Machine-learning estimates, not calculations

crystal & functional & work of separation [J/m²] \\
\hline
NbPd$_{3}$(101) on a Mo$_{5}$Si$_{3}$(101) substrate & ML-estimated r2SCAN+rVV10 & 4.7 \\